# ML estimates

formula  theory  remark  Young's modulus [GPa]
amorphous Ca49Al33Ta18 oxide  ML-r2SCAN+rVV10  a learned potential made the glass  89
Zr0.6Bi0.26Ti0.14O1.87 glass  ML-r2SCAN+rVV10  a learned potential made the glass  105
In0.84Ni0.12Si0.04 glass  ML-r²SCAN  a learned potential made the glass; the modulus is about 15% above a fully relaxed glass's  44.8
aluminum silicon tungsten oxynitride glass (Si/(Al+Si+W) = 0.38, W/(Al+Si+W) = 0.22, N/(N+O) = 0.5)  ML-r2SCAN+rVV10  a learned potential made the glass  161